# Predictions of a model fitted to DFT for real and hypothetical materials (not calculations)

compound & symmetry & system & functional & result \\
\hline
K2CuVS4 & Fddd & - & ML-hybrid DFT (HSE06) & estimated band gap 2.2 eV \\
Ag3Ga(PO4)2 & Pmmm & - & ML-DFT (r2SCAN) & B0 112 GPa \\
tetragonal bromine(V) fluoride & I4 & (120) slab & ML-DFT (r2SCAN) & surface energy per unit area 0.1 J m⁻² \\
LiTlNpS3 & Cmcm & at 300 K & ML-r²SCAN+rVV10 & isotopically pure lattice thermal conductivity 1.6 W m-1 K-1 \\
monoclinic GdSbO4 & C2/c & (100) slab & ML-DFT (r2SCAN) & surface energy per unit area 1.2 J m⁻² \\
KMnBr3 & P63/mmc & - & ML-r²SCAN+U+rVV10 and HSE06 & high-frequency dielectric constant ε∞ 3.2 \\
Ca2ZnAtBr7 & P31m & - & ML-DFT (r2SCAN) & shear modulus G 3.9 GPa \\
orthorhombic Fe2MnGa & Amm2 & - & ML-DFT (r2SCAN) & Drude plasma energy ħΩ_p 4.9 eV \\
K3YPu2P6S21 & C2/c & - & ML-hybrid DFT (HSE06) & estimated band gap 2.7 eV \\
hexagonal Sc3AuAl3Ni2 & P-62m & - & ML-DFT (r2SCAN) & shear modulus G 55 GPa \\
trigonal CuAg7TeS12 & P-3m1 & - & ML-r²SCAN, quasi-harmonic to first order & mean linear thermal expansion coefficient at 300 K from r2SCAN 17 ppm/K \\
monoclinic BaCa11C24 & Pm & neutral C monovacancy, C-rich & ML-DFT (r2SCAN) & defect formation energy 0.6 eV \\